{"compound": "As16Ge20Te36Se28 glass", "method": "ML-r²SCAN", "remark": "a learned potential made the glass", "ε_s": 16}
{"compound": "NaPtAtO6", "space_group": "P312", "system": "Na interstitial (Na_i), in the growth that favours it most", "method": "ML-r2SCAN with HSE06 band edges", "remark": "further charges may be stable", "formation energy (E_F = E_g/2) [eV]": 0.9}